Surrogate-model predictions for possibly hypothetical materials.

ML-r2SCAN with HSE06 band edges predicts that Si_Ga in InGaP2 [P-4m2] (remark: further charges may be stable) has a transition level ε(+1/0) measured from the VBM of 1.75 eV.
ML-r2SCAN predicts that the (110) surface of Ag2FeSbSe4 [Pmn21] (from the bulk band edges) has an IP of 5.37 eV.
ML-r2SCAN+rVV10 predicts that AlRuSbS2 [Pca21] has an electron effective mass of 0.89 m_0.
ML-r2SCAN gives Ca3USc2As6 [P1] a shear modulus G of 39.8 GPa.
ML-r2SCAN+rVV10 gives monolayer BiOBr on HfTe2 an unrelaxed work of separation W_sep of 0.20 J/m².
ML-HSE06 + SOC predicts that the AlAs1−xSbx (x = 0.25)/In0.625Ga0.375As0.5P0.5 heterojunction, strained to InAs (001) (remark: this method failed a lab check) has an electron barrier from AlAs0.75Sb0.25 into In0.625Ga0.375As0.5P0.5 of -0.60 eV.
an ML model of a learned potential gives amorphous Si51Mg38Ta11 oxynitride with 37% N a mass density (ρ) of 3.62 g/cc.
ML-r2SCAN gives Na7Al2ZnIr3N6 [Cmc21] a bulk modulus B0 of 73 GPa.
ML-HSE06 + SOC gives the AlxGa1−xAs (x = 0.125)/AlP1−xSbx (x = 0.625) heterojunction, strained to GaSb (110) (remark: this method failed a lab check) a hole barrier from Al0.125Ga0.875As into AlP0.375Sb0.625 of 0.16 eV.
ML-r2SCAN gives LaPtY3Sn2 [P63/mmc] a formation energy of -0.96 eV atom⁻¹.
ML-r2SCAN predicts that the (0001) surface of Y6In6CuSi6Pt2 [P-6] has a surface energy γ of 1.15 J/m².
ML-HSE06 predicts that Ag16Al15LuSe8S24 [P1] has a formation energy of -0.90 eV atom⁻¹.
ML-r2SCAN gives the (201) face of Ta4GaZn2 [Cmmm] a work function Φ of 4.45 eV.
ML-r2SCAN on a learned potential's paths gives Ga_i diffusion in GaN [P63mc] (ion charge: 3, path: the easiest) a migration energy of 0.70 eV.
an ML model of a dielectric-dependent hybrid + SOC predicts that the β-Al1.5In0.25Ga0.25O3/β-AlxIn1−xGaO3 (x = 0.5) heterojunction, strained to β-Al0.75In0.25GaO3 (010) (remark: this method failed a lab check) has an electron barrier from β-Al1.5In0.25Ga0.25O3 into β-Al0.5In0.5GaO3 of -1.07 eV.
ML-r2SCAN gives Zn0.46Ge0.33W0.18Al0.03O1.7 glass (remark: a learned potential made the glass) a total dielectric constant (electronic + ionic) of 10.5.
an ML model of a learned potential gives amorphous Si56Al26Ti18 oxide a mass density (ρ) of 2.48 g/cc.
an ML model of a dielectric-dependent hybrid + SOC gives the β-AlLuO3/β-(AlxGa1−x)2O3 (x = 0.25) heterojunction, strained to β-Al0.5In0.25Ga1.25O3 (010) (remark: this method failed a lab check) an electron barrier from β-AlLuO3 into β-Al0.5Ga1.5O3 of -1.68 eV.
ML-r2SCAN+rVV10 gives V_Sn (q = 0) in SnTe2 [P21/c] (μ_Sn at the Sn-rich limit) an energy of formation of 1.18 eV.
ML-r2SCAN predicts that Ta0.57Hf0.25Zr0.18O2.29 glass (remark: a learned potential made the glass) has a total dielectric constant (electronic + ionic) of 19.3.
ML-r2SCAN gives BaV2O6 [I-42d] a bulk modulus B0 of 43.9 GPa.
ML-r2SCAN predicts that an amorphous SiO2/HfO2 stack with an oxide layer whose cations are 50% cerium and 50% lutetium (remark: a learned potential made the glass; this method failed a lab check; the HfO2 is largely crystalline) has a gate threshold voltage shift of -0.368 V.
ML-HSE06 + SOC gives the indium phosphide/Al0.875Ga0.125As0.75Sb0.25 heterojunction, strained to InP (001) (remark: this method failed a lab check) an electron barrier from InP into Al0.875Ga0.125As0.75Sb0.25 of 0.48 eV.
ML-r2SCAN+rVV10 gives a-Si0.59Ca0.26Zr0.15O0.8N0.63 (remark: a learned potential made the glass) a formation energy E_f of -2.33 eV atom⁻¹.